## non-crystalline B0.44Si0.31Al0.19Ti0.06O1.685
ML-r2SCAN+rVV10 results
remark: a learned potential made the glass
material density: 2.2 g/cm³

## BiNb3Sr7Na2O17 (No. 62)
ML-r2SCAN+rVV10 results
bulk modulus B: 98 GPa

## Ba3Pt8Tl (R3m), (01-15) surface
ML-r2SCAN results
surface energy σ: 1.0 J m-2

## SGa4 (No. 139)
ML-r2SCAN results
estimated band-gap energy: 0.0 eV

## AuFe (R-3m), Fe and Au on each other's sites, charge: 0
ML-r2SCAN results
formation energy of a pair of neighbouring anti-site defects: 0.5 eV

## cubic CdS(110) on a rosiaite-type PbSb2O6(10-12) substrate
ML-r2SCAN+rVV10 results
remark: this method failed a lab check
ideal work of separation: 0.8 J m-2

## ZrInSi3Ir4 (P3m1), (11-20) surface
ML-r2SCAN+rVV10 results
work function: 4.7 eV

## non-crystalline Si0.43B0.42Al0.15O1.715
ML-r2SCAN results
remark: a learned potential made the glass
static relative permittivity εr: 4.0

## orthorhombic ScAlN2(110) [wurtzite (10-10)] on a cubic NiMnSb(110) substrate
ML-r2SCAN+rVV10 results
remark: this method failed a lab check
ideal work of separation: 1.7 J m-2

## Cr2InF6 (No. 5)
ML-r2SCAN+U results
remark: without LO-TO splitting
top zone-centre optical mode: 518 cm^-1

## interface between ZrGe2 and diamond(111)
ML-r2SCAN with HSE06 band edges results
remark: this method failed a lab check
electron Schottky barrier: 3.9 eV

## Fe3GaTi2 (No. 31)
ML-r2SCAN results
modulus of rigidity (G): 78 GPa

## Ac2NaKN4H4 (No. 8)
ML-r2SCAN results
formation enthalpy: -0.7 eV/atom

## non-crystalline Si0.24Se0.76
ML-r2SCAN+D3 results
remark: a learned potential made the glass
ΔEf: -0.3 eV/atom

## CaGaO4B (No. 37), F(O) center
ML-HSE06 results
remark: further charges may be stable
(-/0) level relative to the valence band maximum: 4.7 eV

## non-crystalline Si0.11Sb0.55Se0.34
an ML model of a learned potential results
mass density ρm: 5.1 g/cm³